Machine-learning estimates, not calculations

Mo2GaC(0001) [P63/mmc]/LiZn(100) [Fd-3m]
functional: ML-estimated r²SCAN+rVV10
work of separation: 3.05 J/m²